# Properties predicted by machine learning for materials that may not exist

Task: estimate the ML-r²SCAN result for a neutral aluminum monovacancy (VAl) in FeAl3N4 (space group P-43m, No. 215) (Al-rich conditions).
Answer: energy of formation 8.47 eV

Task: estimate the ML-r²SCAN result for a neutral O vacancy in InAlO3 (space group Pnma) (O-rich).
Answer: energy of formation 5.33 eV

Q: What does ML-r²SCAN give for a neutral copper monovacancy (VCu) in ZrTa11CuNi4Ru4 (space group P3m1, No. 156) (Cu-rich conditions)?
A: The energy of formation is 1.62 eV.

Q: What does ML-r²SCAN give for a neutral O vacancy in Ag2Co(NO3)4 (space group P-1) (O-rich)?
A: The energy of formation is 1.29 eV.

Task: estimate the ML-r²SCAN result for a neutral Te vacancy in GeIr3Te2 (space group P-3m1) (Te-rich).
Answer: energy of formation 1.89 eV

Task: estimate the ML-r²SCAN result for a neutral barium monovacancy (VBa) in Fe3Ba4Al (space group Im-3m, No. 229) (Ba-rich conditions).
Answer: energy of formation 0.90 eV

Task: estimate the ML-r²SCAN result for a neutral N vacancy in Sr3AsN (space group P63/mmc) (N-rich).
Answer: energy of formation 2.83 eV

Q: What does ML-r²SCAN give for a neutral carbon monovacancy (VC) in InZr4C3 (space group P63/mmc, No. 194) (C-rich conditions)?
A: The energy of formation is 2.51 eV.

Q: What does ML-r²SCAN give for a neutral titanium monovacancy (VTi) in TiO2 (space group P3121, No. 152) (Ti-rich conditions)?
A: The energy of formation is 13.31 eV.

Task: estimate the ML-r²SCAN result for a neutral oxygen monovacancy (VO) in BaBi2O6 (space group P-31m, No. 162) (O-rich conditions).
Answer: energy of formation 1.89 eV

Q: What does ML-r²SCAN give for a neutral boron monovacancy (VB) in B2O3 (space group Pbcn, No. 60) (B-rich conditions)?
A: The energy of formation is 10.50 eV.

Task: estimate the ML-r²SCAN result for a neutral magnesium monovacancy (VMg) in Mg4Ni2IrPd9C4 (space group P1, No. 1) (Mg-rich conditions).
Answer: energy of formation 2.46 eV